Surrogate-model predictions for known or invented materials:

With ML-r²SCAN with HSE06 band edges, we obtain for O vacancy in Y2MgZn2O6 (space group I-42d) (remark: further charges may be stable) a transition level above valence band (+1/0) of 2.80 eV.
With ML-r²SCAN with HSE06 band edges, we obtain for an aluminum dopant on a hydrogen site in C4H4IN3 (space group Cmce, orthorhombic) (remark: further charges may be stable) a transition level above valence band (+1/0) of 1.21 eV.
With ML-hybrid DFT (HSE06), we obtain for an oxygen vacancy defect in La3TbO6 (space group R-3, rhombohedral) (remark: further charges may be stable; 4f levels left out) a transition level above valence band (+1/0) of 4.25 eV.
Calculations on Br on Te's site in BaPdTe (space group I41md) with ML-r²SCAN+rVV10 with HSE06 band edges (remark: further charges may be stable) yield a transition level above valence band (+1/0) of 0.99 eV.
With ML-r²SCAN with HSE06 band edges, we obtain for a fluorine dopant on an oxygen site in Ga4SiO8 (space group C2/m, monoclinic) (remark: further charges may be stable) a transition level above valence band (+1/0) of 4.25 eV.
Calculations on V on Zn's site in Ag2ZnIn2S5 (space group Cm) with ML-DD-RSH-CAM (remark: further charges may be stable) yield a transition level above valence band (+1/0) of 0.91 eV.
Calculations on a nitrogen dopant on an oxygen site in MgV2O6 (space group Pbcn, orthorhombic) with ML-r²SCAN with HSE06 band edges (remark: further charges may be stable) yield a transition level above valence band (+1/0) of 1.53 eV.
With ML-DD-RSH-CAM, we obtain for interstitial hydrogen in KTlO2 (space group R-3m, rhombohedral) (remark: further charges may be stable) a transition level above valence band (+1/0) of 2.98 eV.
Calculations on a calcium interstitial in LiCa4Ga9SbAs11 (space group Cm, monoclinic) with ML-r²SCAN+rVV10 with HSE06 band edges (remark: further charges may be stable) yield a transition level above valence band (+1/0) of 0.82 eV.
With ML-r²SCAN with HSE06 band edges, we obtain for an oxygen interstitial in Ca2Po3O8 (space group C2/m, monoclinic) (remark: further charges may be stable) a transition level above valence band (+1/0) of 0.69 eV.
With ML-hybrid DFT (HSE06), we obtain for a titanium dopant on an aluminum site in AgCdAlTe3 (space group Cm, monoclinic) (remark: further charges may be stable) a transition level above valence band (+1/0) of 0.01 eV.
With ML-r²SCAN with HSE06 band edges, we obtain for In vacancy in In6Ti3TeO18 (space group P1) (remark: further charges may be stable) a transition level above valence band (+1/0) of 1.37 eV.
With ML-r²SCAN with HSE06 band edges, we obtain for a hafnium dopant on a lanthanum site in CaLaCrO4F3 (space group Cc, monoclinic) (remark: further charges may be stable) a transition level above valence band (+1/0) of 2.94 eV.
With ML-hybrid DFT (HSE06), we obtain for Sn on In's site in InSbO4 (space group P21/c) (remark: further charges may be stable) a transition level above valence band (+1/0) of 2.74 eV.
With ML-hybrid DFT (HSE06), we obtain for a silver-on-iron antisite in Ag2FeYO4 (space group P-3m1, trigonal) (remark: further charges may be stable) a transition level above valence band (+1/0) of 0.22 eV.
With ML-hybrid DFT (HSE06), we obtain for a nitrogen interstitial in Zr2ON2 (space group I4/mmm, tetragonal) (remark: further charges may be stable) a transition level above valence band (+1/0) of 0.69 eV.
With ML-hybrid DFT (HSE06), we obtain for a nitrogen dopant on an oxygen site in ZnGeO3 (space group R3c, rhombohedral) (remark: further charges may be stable) a transition level above valence band (+1/0) of 0.85 eV.
Calculations on an oxygen interstitial in SrZn7O8 (space group Cm, monoclinic) with ML-r²SCAN with HSE06 band edges (remark: further charges may be stable) yield a transition level above valence band (+1/0) of 0.76 eV.
Calculations on a fluorine dopant on an oxygen site in BaNiO2 (space group Cmcm, orthorhombic) with ML-r²SCAN with HSE06 band edges (remark: further charges may be stable) yield a transition level above valence band (+1/0) of 1.27 eV.
With ML-DD-RSH-CAM, we obtain for a sulfur dopant on a phosphorus site in Sr3P4 (space group Fdd2, orthorhombic) (remark: further charges may be stable) a transition level above valence band (+1/0) of 0.61 eV.
Calculations on Pm on Rb's site in Rb3SiF7 (space group P4/mbm) with ML-r²SCAN with HSE06 band edges (remark: further charges may be stable; 4f levels left out) yield a transition level above valence band (+1/0) of 7.16 eV.
With ML-r²SCAN with HSE06 band edges, we obtain for a germanium dopant on a gallium site in ZnGa2O4 (space group Fd-3m, cubic) (remark: further charges may be stable) a transition level above valence band (+1/0) of 4.32 eV.
Calculations on interstitial Sb in In2SbAs (space group I-42d) with ML-hybrid DFT (HSE06) (remark: further charges may be stable) yield a transition level above valence band (+1/0) of 0.36 eV.
Calculations on a carbon dopant on a nitrogen site in Mg4Si6N12S (space group I-43m, cubic) with ML-hybrid DFT (HSE06) (remark: further charges may be stable) yield a transition level above valence band (+1/0) of 0.63 eV.
Calculations on an yttrium dopant on a lutetium site in LuVO4 (space group I41/a, tetragonal) with ML-r²SCAN with HSE06 band edges (remark: further charges may be stable) yield a transition level above valence band (+1/0) of 0.49 eV.
Calculations on a magnesium dopant on a copper site in Cu2CdGeTe3S (space group Cm, monoclinic) with ML-hybrid DFT (HSE06) (remark: further charges may be stable) yield a transition level above valence band (+1/0) of 0.75 eV.
With ML-DD-RSH-CAM, we obtain for interstitial Re in HgReO4 (space group P-1) (remark: further charges may be stable) a transition level above valence band (+1/0) of 2.95 eV.
With ML-hybrid DFT (HSE06), we obtain for a strontium dopant on a barium site in BaLa2ZnS5 (space group I4/mcm, tetragonal) (remark: further charges may be stable) a transition level above valence band (+1/0) of 0.01 eV.
With ML-r²SCAN with HSE06 band edges, we obtain for a selenium dopant on an arsenic site in Be3AsN (space group R3m, rhombohedral) (remark: further charges may be stable) a transition level above valence band (+1/0) of 1.84 eV.
With ML-hybrid DFT (HSE06), we obtain for a manganese-on-tin antisite in Bi2MnSnS6 (space group Pc, monoclinic) (remark: further charges may be stable) a transition level above valence band (+1/0) of 0.03 eV.
Calculations on an iron dopant on a copper site in Cu2CdGeTe2S2 (space group Fmm2, orthorhombic) with ML-r²SCAN with HSE06 band edges (remark: further charges may be stable) yield a transition level above valence band (+1/0) of 0.63 eV.
Calculations on an arsenic interstitial in KBe4As3 (space group P4/mmm, tetragonal) with ML-hybrid DFT (HSE06) (remark: further charges may be stable) yield a transition level above valence band (+1/0) of 0.43 eV.